# Properties predicted by machine learning for materials that may not exist

We ran ML-r²SCAN on YbMn2P2 (I4/mmm) and found that its atomisation energy per atom is 4.03 eV atom⁻¹.
We ran ML-r²SCAN on Mo2Ga5 (P4/mbm) and found that its atomisation energy per atom is 3.76 eV atom⁻¹.
When Li4Cd2P2S (P-3m1) is calculated with ML-r²SCAN+rVV10, the atomisation energy per atom is 2.95 eV atom⁻¹.
When NbGeIr2 (P4/mmm) is calculated with ML-r²SCAN, the atomisation energy per atom is 6.62 eV atom⁻¹.
We ran ML-r²SCAN+rVV10 on Ag4IBrF2 (Cmcm) and found that its atomisation energy per atom is 2.89 eV atom⁻¹.
When Ba3Sr3Sn2Ge (P4/nmm) is calculated with ML-r²SCAN, the atomisation energy per atom is 3.12 eV atom⁻¹.
We ran ML-r²SCAN on Sn2C (C2/m) and found that its atomisation energy per atom is 4.56 eV atom⁻¹.
When Nb14ZnPt (Cmmm) is calculated with ML-r²SCAN, the atomisation energy per atom is 6.18 eV atom⁻¹.